# Neural-network predictions for materials that may not exist (not calculations)

With ML-r²SCAN, we obtain for Nb2 Ti3 Zn3 (Immm, no. 71) a predicted band gap of 0.00 eV.

Calculations on Hf5MgAg2Sn4Pd4Pt2 (P2/m) with ML-r²SCAN yield a predicted band gap of 0.00 eV.

Calculations on Dy1 O4 Pa1 (P4/mmm, no. 123) with ML-r²SCAN (remark: 4f levels left out) yield a predicted band gap of 2.82 eV.

With ML-r²SCAN, we obtain for AcPt4Si12 (Cc) a predicted band gap of 0.00 eV.

Calculations on Cu1 Ge1 Pd1 (P-62m, no. 189) with ML-r²SCAN yield a predicted band gap of 0.00 eV.

Calculations on Al8 As24 Ge8 Ni1 Si7 (Cm, no. 8) with ML-r²SCAN yield a predicted band gap of 0.29 eV.

With ML-r2SCAN+rVV10, we obtain for Cd3 Se4 Zn1 (Pmn2_1, no. 31) a predicted band gap of 1.23 eV.

With ML-r2SCAN+rVV10, we obtain for Cd1 Tb5 Te9 (P-42c, no. 112) (remark: 4f levels left out) a predicted band gap of 0.00 eV.

With ML-r2SCAN+rVV10, we obtain for Ag1 K3 Se2 (R-3c, no. 167) a predicted band gap of 2.45 eV.

With ML-r²SCAN, we obtain for Ta9Nb3Co8N24 (P-1) a predicted band gap of 0.00 eV.

With ML-r²SCAN, we obtain for Ge1 O5 Sr1 Ti1 (Pmm2, no. 25) a predicted band gap of 3.23 eV.

With ML-r²SCAN, we obtain for Sb3 Sc5 (P6_3/mcm, no. 193) a predicted band gap of 0.00 eV.